Machine-learning estimates, not calculations

zinc-blende CdTe, nearest-neighbour pair of one Co atom in an interstitial position and P at a site normally held by Te by ML-estimated HSE06 (remark: shallow levels aren't counted) → +1/0 ionization level above the VBM 0.55 eV
ZnSe [F-43m], vacancy-mediated Sn diffusion, zinc-blende, on Zn's site, paired with a vacancy of Zn, charge 0 by ML-r2SCAN → kinetic barrier to long-range diffusion 1.61 eV
bixbyite In2O3, complex of a N atom occupying an O site and Si in place of one O atom by ML-HSE06 → binding energy (positive if they attract) (N_O(-1) + Si_O(+2) → N_O–Si_O(+1)) 2.56 eV
diamond cubic Si [Fd-3m], complex of lanthanum on the silicon site and interstitial manganese by ML-estimated HSE06 → energy released by the reaction La_Si(+1) + Mn_i(+1) → La_Si–Mn_i(+2) 1.02 eV
monoclinic HfO2 [P21/c], interstitial K atom paired with one In atom in place of a host Hf atom at nearest-neighbour distance by ML-HSE06 (remark: shallow levels aren't counted) → charge transition level (0/-2) below the conduction band minimum 0.14 eV
α-quartz SiO2, V_Si defect immediately neighbouring an interstitial N atom by estimated HSE06 (remark: shallow levels aren't counted) → position of the +2/+1 level above the VBM 0.9 eV
α-Al2O3, nearest-neighbor pair of a phosphorus atom occupying an aluminum site and calcium in place of one aluminum atom by ML-HSE06 → stabilization energy of the pair in Ca_Al(-1) + P_Al(-2) → Ca_Al–P_Al(-3) -0.29 eV
wurtzite AlN, Li_Al-Sn_Al complex by estimated HSE06 → binding energy (positive if they attract) (Li_Al(-2) + Sn_Al(-1) → Li_Al–Sn_Al(-3)) -0.57 eV
C [Fd-3m], W on C moving with a neighbouring V_C with charge 0, diamond-cubic by ML-r2SCAN → activation energy for migration 8.75 eV
anatase TiO2, complex of P in place of one Ti atom and Re substituting for Ti by estimated HSE06 → binding energy (positive if they attract) (P_Ti(-1) + Re_Ti(0) → P_Ti–Re_Ti(-1)) 0.16 eV
α-quartz GeO2, P on Ge's site next to S on O's site by ML-HSE06 → binding energy of the pair in charge state +3 -1.42 eV
HfZrO4 [Pc], nearest-neighbor pair of Ti at a Hf site and a Sr atom occupying a Hf site, an ordered alloy by ML-estimated HSE06 → fixed-charge binding energy for Sr_Hf(0) + Ti_Hf(0) → Sr_Hf–Ti_Hf(0) 0.69 eV
cubic GaAs, Cl at an interstitial site immediately neighbouring the Si_Ga substitutional defect by ML-estimated HSE06 → binding energy (attraction positive) for Si_Ga(+1) + Cl_i(+1) → Si_Ga–Cl_i(+2) -0.08 eV
monoclinic Ga2O3, B on Ga's site next to Cl on O's site by ML-estimated HSE06 → binding energy for E_F pinned at mid-gap 0.84 eV
β-Si3N4 [P63/m], nearest-neighbour configuration of the Si vacancy and Fe substituting for Si by ML-HSE06 → pair binding energy at total charge -4 -0.63 eV
wurtzite GaN, Mn_Ga-Ni_Ga pair by ML-predicted HSE06 → defect-pair binding energy for Mn_Ga(0) + Ni_Ga(-1) → Mn_Ga–Ni_Ga(-1) 0.2 eV
rhombohedral LaAlO3, Mg on Al's site next to interstitial Cr by ML-predicted HSE06 → binding energy (positive if they attract) (Mg_Al(-1) + Cr_i(+2) → Mg_Al–Cr_i(+1)) 0.66 eV